Machine-learning estimates, not calculations

ordered Hf0.5Zr0.5O2 (No. 7), interstitial aluminum (Al_i) diffusion, ordered ferroelectric, q = -1 / surrogate DFT (r2SCAN) / migration barrier: 1.5 eV
Cu2O (Pn-3m), vanadium migration by the interstitial mechanism, cuprite, charge +2 / estimated DFT (r2SCAN) / migration barrier: 0.69 eV
silicon (Si), vacancy-mediated nickel diffusion on the silicon sublattice, q = +2 / surrogate DFT (r2SCAN) / migration barrier: 1.5 eV
beryllium oxide (BeO) (No. 186), interstitial germanium (Ge_i) diffusion, wurtzite, q = +4 / ML-hybrid DFT (HSE06) / migration barrier: 2.94 eV
Ge (Fd-3m), Lu migration by the interstitial mechanism, diamond-cubic, charge +3 / ML-predicted hybrid DFT (HSE06) / migration barrier: 1.35 eV
indium oxide (In2O3) (No. 206), interstitial ruthenium (Ru_i) diffusion, bixbyite, q = +3 / ML-estimated DFT (r2SCAN) / migration barrier: 1.72 eV
aluminum arsenide (AlAs), interstitial phosphorus (P_i) diffusion, q = +1 / estimated hybrid DFT (HSE06) / migration barrier: 0.9 eV
W (Im-3m), Ba migration by the vacancy mechanism, bcc, on W's site, paired with a vacancy of W / surrogate DFT (r2SCAN) / migration barrier: 2.25 eV